Estimates for ideal, clean interfaces

Q: What does ML-r²SCAN+rVV10 give for cubic Nb3Pt (110) grown on orthorhombic YAlO3 (001) (remark: this method failed a lab check: work of separation)?
A: The work of separation is 2.25 J/m².